# Approximate values from a learned model for materials that may not exist

* cubic strontium sulfide (100)/cubic zirconia(110) interface: ML-r2SCAN+rVV10 (remark: this method failed a lab check) work of separation 0.85 J/m²
* I41/a CaWO4(001) on P213 FeSi(110): ML-r2SCAN+rVV10 (remark: this method failed a lab check) work of separation 0.92 J/m²
* Fm-3m NaF(100) on C2/m Lu2Si2O7(010): ML-r2SCAN+rVV10 (remark: this method failed a lab check) work of separation 0.99 J/m²
* P-3m1 Ag2F(10-10) on C2/c GdNbO4(010): ML-r2SCAN+rVV10 (remark: this method failed a lab check) work of separation 1.03 J/m²